Output of a DFT surrogate for materials that may not exist (not first-principles results):

formula & space group & functional & result \\
\hline
LaZr$_{2}$Se$_{4}$ & Cmcm & ML-DFT-r2SCAN & plasma frequency 2.36 eV \\
Sr$_{12}$Co$_{4}$Hg$_{2}$F$_{3}$ & P4/nmm & ML-DFT-r2SCAN & plasma frequency 1.45 eV \\
Ta$_{6}$V$_{2}$N$_{3}$S$_{6}$ & C2/m & ML-DFT-r2SCAN & plasma frequency 2.08 eV \\
Sb19Se24 & C2/m & ML-r2SCAN, from the Fermi surface & average plasma frequency 1.91 eV \\
LaY$_{2}$Co$_{2}$ & C2/c & ML-DFT-r2SCAN & plasma frequency 1.79 eV \\
ErZn$_{13}$Si$_{4}$ & C2/m & ML-r2SCAN, from the Fermi surface & average plasma frequency 5.06 eV \\
La$_{2}$Y$_{3}$Se$_{4}$ & Immm & ML-r2SCAN+rVV10 & plasma frequency 3.50 eV \\
nickel monosilicide (NiSi) & P6$_{3}$/mmc & ML-DFT-r2SCAN & plasma frequency 7.23 eV \\
Mn$_{2}$Sb$_{3}$Pd$_{10}$Pt$_{20}$ & Immm & ML-DFT-r2SCAN & plasma frequency 3.25 eV \\
Ba7AsS5 & Cmcm & ML-r2SCAN+rVV10 & plasma frequency 0.56 eV \\
Zr2V & P63/mmc & ML-DFT-r2SCAN & plasma frequency 2.52 eV \\
Sc$_{6}$PtZn$_{5}$ & Cmmm & ML-DFT-r2SCAN & plasma frequency 3.49 eV \\
La$_{2}$OsB$_{10}$ & Pbam & ML-DFT-r2SCAN & plasma frequency 2.48 eV \\
AuHf$_{4}$N$_{2}$S & P$\bar{6}$m2 & ML-DFT-r2SCAN & plasma frequency 3.73 eV \\
Y2TaCoB2 & Cmm2 & ML-DFT-r2SCAN & plasma frequency 2.45 eV \\
RhAgZn$_{6}$ & Pmm2 & ML-DFT-r2SCAN & plasma frequency 6.18 eV \\